Compound & Space group & Functional & Abbe number \\
\hline
AgBTe$_{2}$ & I$\bar{4}$2d & ML-r2SCAN shifted to the HSE06 gap & 8.1 \\